Estimated by a model fitted to DFT

Q: What does ML-predicted DFT (r2SCAN) give for As migration by the vacancy mechanism in ZrO2 (P21/c) (monoclinic, on O's site, paired with a vacancy of O, charge +1)?
A: The migration barrier is 2.71 eV.

Task: estimate the ML-predicted hybrid DFT (HSE06) result for a native C interstitial next to In at the Si position (C(i)–In(Si)) in 4H-CSi (P63mc).
Answer: pairing energy ((In(Si)–C(i))′′ from In(Si)′ + C(i)′, > 0 is attractive) -0.28 eV

Task: estimate the ML-estimated hybrid DFT (HSE06) result for F on O's site next to Si on O's site in HfO2 (Pca21).
Answer: pairing energy ((F(O)–Si(O))^{•••••} from F(O)^{•} + Si(O)^{••••}, > 0 is attractive) -0.37 eV

Q: What does ML-estimated hybrid DFT (HSE06) give for Fe at the Al position next to C at the Al position (FeAl–CAl) in α-Al2O3 (R-3c)?
A: The pairing energy (neutral pair from neutral constituents, > 0 is attractive) is 1.79 eV.